# Learned estimates of DFT results for real and hypothetical materials (not calculations)

Crystal  Space group  Method  Plasma frequency ωp [eV]
Ge2 Pd5 Pt5  P-43m  ML-r2SCAN  3.5
Ag4 Al1 F8  P21/c  ML-r2SCAN  0.7